Machine-learning estimates, not calculations

With surrogate DFT-r2SCAN, we obtain for Si-vacancy-assisted migration of Si-site Sn in cubic elemental silicon (Si) (Fd-3m) (diamond-cubic, charge state +2) a migration barrier of 1.73 eV. Calculations on Ga_i migration in trigonal silicon dioxide (SiO2) (P3_221) (α-quartz, charge state -1) with estimated DFT-HSE06 yield a migration barrier of 0.8 eV. With ML-DFT-r2SCAN, we obtain for Ru_i migration in cubic zinc telluride (ZnTe) (F-43m) (zinc-blende, charge state +2) a migration barrier of 1.07 eV. With ML-DFT-r2SCAN, we obtain for Cu-vacancy-assisted migration of Cu-site Cd in cubic copper (Cu) (Fm-3m) (fcc) a migration barrier of 0.85 eV. Calculations on Sb_i migration in rhombohedral lithium metatantalate (LiTaO3) (R3c) (rhombohedral, charge state -1) with ML-estimated DFT-HSE06 yield a migration barrier of 0.87 eV. Calculations on P migration by the vacancy mechanism in TiN (Fm-3m) (rock-salt, on N's site, paired with a vacancy of N) with ML-predicted DFT-r2SCAN yield a migration barrier of 3.82 eV. Calculations on Al-vacancy-assisted migration of Al-site Ba in rhombohedral aluminium oxide (Al2O3) (R-3c) (corundum, charge state -4) with ML-DFT-r2SCAN yield a migration barrier of 2.77 eV. Calculations on Co_i migration in monoclinic zirconium oxide (ZrO2) (P2_1/c) (monoclinic, charge state 0) with surrogate DFT-r2SCAN yield a migration barrier of 2.02 eV. Calculations on W migration by the interstitial mechanism in ZnSe (F-43m) (zinc-blende, charge +4) with surrogate DFT-r2SCAN yield a migration barrier of 1.38 eV. With estimated DFT-r2SCAN, we obtain for N_i migration in cubic yttrium(III) oxide (Y2O3) (Ia-3) (bixbyite, charge state -1) a migration barrier of 1.48 eV. With ML-predicted DFT-r2SCAN, we obtain for H_i migration in cubic boron monoarsenide (BAs) (F-43m) (zinc-blende, charge state +1) a migration barrier of 0.64 eV. With ML-predicted DFT-HSE06, we obtain for Zr_i migration in cubic cadmium(II) telluride (CdTe) (F-43m) (zinc-blende, charge state 0) a migration barrier of 1.07 eV. With ML-predicted DFT-r2SCAN, we obtain for Mn_i migration in rhombohedral yttrium oxide fluoride (YOF) (R-3m) (rhombohedral, charge state 0) a migration barrier of 1.71 eV. Calculations on C-vacancy-assisted migration of C-site W in hexagonal carborundum (SiC) (P6_3mc) (4H, charge state 0) with surrogate DFT-r2SCAN yield a migration barrier of 4.84 eV. With ML-DFT-r2SCAN, we obtain for Li migration by the vacancy mechanism in NiSi2 (Fm-3m) (fluorite-type, on Ni's site, paired with a vacancy of Ni) a migration barrier of 3.15 eV. Calculations on Nb-vacancy-assisted migration of Nb-site Pd in cubic niobium metal (Nb) (Im-3m) (bcc) with ML-DFT-r2SCAN yield a migration barrier of 1.21 eV. With ML-estimated DFT-r2SCAN, we obtain for Si-vacancy-assisted migration of Si-site Ag in orthorhombic nickel monosilicide (NiSi) (Pnma) (orthorhombic) a migration barrier of 1.83 eV. Calculations on H migration by the interstitial mechanism in InGaAs2 (P-4m2) (ordered zinc-blende, charge -1) with surrogate DFT-r2SCAN yield a migration barrier of 0.74 eV. Calculations on Cu migration by the interstitial mechanism in HfO2 (Pca21) (polar orthorhombic, charge 0) with ML-predicted DFT-r2SCAN yield a migration barrier of 1.17 eV. Calculations on As-vacancy-assisted migration of As-site C in cubic aluminium arsenide (AlAs) (F-43m) (zinc-blende, charge state -2) with ML-estimated DFT-HSE06 yield a migration barrier of 2.95 eV. Calculations on Zn migration by the vacancy mechanism in TiSi2 (Fddd) (C54, on Si's site, paired with a vacancy of Si) with ML-predicted DFT-r2SCAN yield a migration barrier of 1.06 eV. Calculations on Rh-vacancy-assisted migration of Rh-site vanadium in cubic metallic rhodium (Rh) (Fm-3m) (fcc) with ML-predicted DFT-r2SCAN yield a migration barrier of 1.65 eV. Calculations on Br migration by the interstitial mechanism in SnO2 (P42/mnm) (rutile, charge +1) with ML-predicted DFT-r2SCAN yield a migration barrier of 0.49 eV. Calculations on Mo_i migration in cubic gallium(III) phosphide (GaP) (F-43m) (zinc-blende, charge state +4) with ML-estimated DFT-r2SCAN yield a migration barrier of 1.94 eV. With estimated DFT-r2SCAN, we obtain for C-vacancy-assisted migration of C-site Ge in cubic tantalum monocarbide (TaC) (Fm-3m) (rock-salt) a migration barrier of 4.19 eV. Calculations on La-vacancy-assisted migration of La-site Cu in trigonal lanthanum(III) oxide (La2O3) (P-3m1) (hexagonal, charge state -4) with ML-predicted DFT-HSE06 yield a migration barrier of 1.52 eV. With ML-DFT-r2SCAN, we obtain for H_i migration in rhombohedral lanthanum aluminum oxide (LaAlO3) (R-3c) (rhombohedral, charge state +1) a migration barrier of 0.49 eV. Calculations on Si-vacancy-assisted migration of Si-site Mg in cubic cobalt disilicide (CoSi2) (Fm-3m) (fluorite-type) with ML-DFT-r2SCAN yield a migration barrier of 1.89 eV. Calculations on Pt migration by the interstitial mechanism in InP (F-43m) (zinc-blende, charge +2) with ML-DFT-r2SCAN yield a migration barrier of 1.09 eV. Calculations on Ta_i migration in cubic gallium(III) antimonide (GaSb) (F-43m) (zinc-blende, charge state +1) with estimated DFT-HSE06 yield a migration barrier of 1.4 eV. With surrogate DFT-r2SCAN, we obtain for S_i migration in hexagonal trisilicon tetranitride (Si3N4) (P6_3/m) (β-phase, charge state +2) a migration barrier of 0.68 eV. Calculations on As_i migration in cubic dicopper oxide (Cu2O) (Pn-3m) (cuprite, charge state -1) with ML-predicted DFT-HSE06 yield a migration barrier of 0.61 eV.